Machine-learning estimates, not calculations

According to estimated r2SCAN+rVV10, TaN-terminated TaN(11−21) (ε-TaN structure) with a Ba(110) overlayer (remark: this method has passed no lab check, and failed one on pairs that react) has a work of separation W_sep of 1.98 J m-2.